* Xe (111) (Fm-3m) covered by Ag3AsS4 (010) (Pmn21): ML-r2SCAN+rVV10 with HSE06 band edges valence offset (film less substrate) 2.04 eV